Output of a DFT surrogate for real and hypothetical materials (not simulated directly):

With ML-HSE06+D3, we obtain for a neutral S vacancy in NaBaAlS3 [Pnma] (S-rich) a ΔE_f of 3.87 eV. Calculations on Mg2RuCsSi2 [Ibam, no. 72] with ML-r2SCAN yield a plasma frequency ω_p of 2.69 eV. With ML-PBEsol, we obtain for Zr3GaC2Te [R3m, no. 160] a shear modulus of elasticity of 84 GPa. With ML-r2SCAN on a learned potential's paths, we obtain for gold diffusion via vacancies in face-centered cubic Au (path: the easiest) a migration energy barrier of 0.54 eV. Calculations on the junction between calcium stannate and BaxPb1−xTiO3 (x = 0.5), coherently strained to (001)-oriented SrZr0.25Sn0.75O3 with an ML model of a dielectric-dependent hybrid+SOC (remark: this method failed a lab check) yield a valence band step from Ba0.5Pb0.5TiO3 to CaSnO3 of -1.57 eV. Calculations on ZnO/In0.1875Al0.8125N on ZnO(0001) with ML-HSE06+SOC (remark: this method failed a lab check) yield a valence band step from In0.1875Al0.8125N to ZnO of 0.35 eV. With ML-r2SCAN, we obtain for a-SiO2/(Sc,Ta)O_x/a-HfO2 (Sc:Ta = 50:50 in the interlayer) (remark: a learned potential made the glass; this method failed a lab check; the HfO2 is largely crystalline) a ΔVt of -0.094 V. Calculations on Pnma PbBr2(100) on Pm-3m BaSnO3(100) with ML-r2SCAN+rVV10 with HSE06 band edges yield a valence band step from BaSnO3 to PbBr2 of 0.62 eV.